Properties predicted by machine learning for real and hypothetical materials (not calculations):

| Crystal | Space group | Theory | Vibrational contribution to the free energy at 600 K [meV per atom] |
|---|---|---|---|
| KNaSe | Pnma, no. 62 | ML-r²SCAN+rVV10 | -196 |
| AgAuTeS3 | P2_1/m, no. 11 | ML-DFT (r2SCAN) | -174 |
| Y2Al15Ga3Sb20 | Pmn2_1, no. 31 | ML-DFT (r2SCAN) | -163 |
| Mg2MnCdS4 | I-42m | ML-DFT (r2SCAN) | -125 |
| RbY(SO4)2 | P21/c | ML-DFT (r2SCAN) | -27 |
| ZnSr5S6 | C2/m | ML-r²SCAN+rVV10 | -169 |
| AgAlTeS | Cc, no. 9 | ML-r²SCAN+rVV10 | -171 |
| LaTi4Se8 | R-3m, no. 166 | ML-DFT (r2SCAN) | -172 |
| AgMnCr4Se8 | F-43m, no. 216 | ML-DFT (r2SCAN) | -158 |
| MnTiO4 | P4/m | ML-r²SCAN+U | -12 |
| AuCrSnS3 | Cmcm | ML-DFT (r2SCAN) | -152 |
| RbSmGeSe4 | P2_12_12_1, no. 19 | ML-r²SCAN+rVV10 | -207 |